Machine-learning estimates, not calculations

1. zinc-blende ZnSe (#216), vacancy-assisted diffusion of substitutional germanium on zinc sites, charge state -2: ML-predicted DFT (r2SCAN) migration barrier 1.61 eV